Learned estimates of DFT results

crystal & space group & theory & result \\
\hline
half-Heusler AlGeLi & - & ML-r2SCAN & hole mass 0.268 m_e \\
Na$_2$Se·5H$_2$O & Cmcm & ML-r2SCAN+rVV10 & hole mass 5.4 m_e \\
C$_2$N$_2$O & P$\bar{4}$m2 & ML-r2SCAN & hole mass 3.5 m_e \\
Li4YAlTl2Te8 & Cc & ML-r2SCAN+rVV10 & hole mass 0.82 m_e \\
La$_2$MgNbO$_6$ & R$\bar{3}$ & ML-r2SCAN & hole mass 7.4 m_e \\
IK$_2$P$_2$ & Cmcm & ML-r2SCAN+rVV10 & hole mass 1.49 m_e \\
C$_8$H$_6$N$_2$O$_5$W & P$\bar{1}$ & ML-r2SCAN+rVV10 & hole mass 7.8 m_e \\
CaCoSi2O6 & C2/c & ML-r2SCAN+U & hole mass 14.1 m_e \\
Al$_2$Ga$_2$O$_9$Sb$_2$ & Pbam & ML-r2SCAN & hole mass 2.66 m_e \\
Ca7Ag16HgS16 & P2/m & ML-r2SCAN, without spin-orbit coupling, averaged at 300 K, over all directions & mean hole mass 1.09 mₑ \\
AgSe$_2$Y & P2$_1$/c & ML-r2SCAN+rVV10 & hole mass 0.55 m_e \\
Ag$_2$AuCd$_6$Ga$_3$S$_{12}$ & I$\bar{4}$2m & ML-r2SCAN & hole mass 1.43 m_e \\
Au$_3$C$_6$CdN$_6$Na & P312 & ML-r2SCAN & hole mass 1.10 m_e \\
KAgMnCl6 & P-31c & ML-r2SCAN+U & hole mass 9.7 m_e \\
K$_2$Bi(SO$_4$)$_2$·6H$_2$O & P2$_1$/c & ML-r2SCAN & hole mass 10.3 m_e \\
Fe$_4$Mg$_3$MnMo$_4$O$_{16}$ & P$\bar{6}$2m & ML-r2SCAN+U & hole mass 11.8 m_e \\